Surrogate-model predictions for known or invented materials:

Within ML-r2SCAN+U+rVV10, CrMgO4Rh (Imma) is found to have a predicted bandgap energy of 1.77 eV.